Machine-learning estimates, not calculations

Crystal & Functional & Remark & Result \\
\hline
PtSi(100) [Pnma]/CaCN₂(112̄0) [R3̄m] stack & ML-r²SCAN+rVV10 & this method failed a lab check: work of separation & separation work 1.4 J/m^2 \\
I4/mmm NbGa3(112) on Fm-3m Ni(100) & ML-r²SCAN+rVV10 & - & separation work 3.9 J/m^2 \\
HfMo₂(110) [Fd3̄m]/Ti₂GaC(101̄0) [P6₃/mmc] stack & ML-r²SCAN+rVV10 & - & separation work 3.5 J/m^2 \\
YB₄(001) [P4/mbm]/Ba₂ZnSb₂(010) [Ibam] stack & ML-r²SCAN+rVV10 & this method failed a lab check: work of separation & separation work 2.3 J/m^2 \\
NbGa₃(101) [I4/mmm]/NbPd₃(001) [I4/mmm] stack & ML-r²SCAN+rVV10 & - & separation work 3.8 J/m^2 \\
CaHCl(001) [P4/nmm]/ThCl₄(001) [I4₁/amd] stack & ML-r²SCAN+rVV10 & - & separation work 0.4 J/m^2 \\
NbGa₃(101) [I4/mmm]/Ga₂O₃(011̄2) [R3̄c] stack & ML-r²SCAN+rVV10 & this method failed a lab check: work of separation & separation work 1.5 J/m^2 \\
Be(101̄1) [P6₃/mmc]/SiC(110) [F4̄3m] stack & ML-r²SCAN+rVV10 & this method failed a lab check: work of separation & separation work 3 J/m^2 \\
MoGe₂(101) [Pnma]/Ge₂As₂Te₅(0001) [P3̄m1] stack & ML-r²SCAN+rVV10 & this method failed a lab check: work of separation & separation work 1.1 J/m^2 \\
K(110) on top of RhSi(110) & ML-r²SCAN+rVV10 & this method has passed no lab check, and failed one on pairs that react & ideal work of separation (W_sep) 1.3 J/m^2 \\
Ba₂PCl(101̄4) [R3̄m]/PbTe(100) [Fm3̄m] stack & ML-r²SCAN+rVV10 & - & separation work 0.9 J/m^2 \\
F-43m BAs(110) on Fm-3m KF(100) & ML-r²SCAN+rVV10 & - & separation work 0.3 J/m^2 \\